These calculated values have been blurred a little, so none is exact

approximate HSE06 predicts that Ta_i [+2] in HfO2 (monoclinic, unpaired electrons: 1) has a kinetic barrier to long-range diffusion (along [1 0 1]) of 2.04 eV.